Predictions of a model fitted to DFT for known or invented materials.

- ZrRu deposited on N-terminated diamond(001): ML-r²SCAN with HSE06 band edges (remark: this method failed a lab check) electron injection barrier 3.5 eV
- Ti<sub>3</sub>SiC<sub>2</sub> deposited on Si(001), with Sb segregation: ML-r²SCAN with HSE06 band edges (remark: this method failed a lab check) electron injection barrier 0.3 eV
- Ti2In5 on Si(110), with segregated Er: ML-r²SCAN with HSE06 band edges (remark: this method failed a lab check; 4f levels left out) electron injection barrier 0.4 eV
- TaPt<sub>2</sub> deposited on Si(001), with P segregation: ML-r²SCAN with HSE06 band edges (remark: this method failed a lab check) electron injection barrier 0.5 eV
- MoP deposited on Ge(001): ML-r²SCAN with HSE06 band edges (remark: this method failed a lab check) electron injection barrier 0.6 eV
- Pt<sub>3</sub>Pb deposited on O-terminated diamond(111): ML-r²SCAN with HSE06 band edges (remark: this method failed a lab check) electron injection barrier 3.5 eV
- FeB<sub>4</sub> deposited on GaN(10-10): ML-r²SCAN with HSE06 band edges (remark: this method failed a lab check) electron injection barrier 0.7 eV
- Pt<sub>2</sub>Ge deposited on ZnO(0001): ML-r²SCAN with HSE06 band edges (remark: this method failed a lab check) electron injection barrier 0.4 eV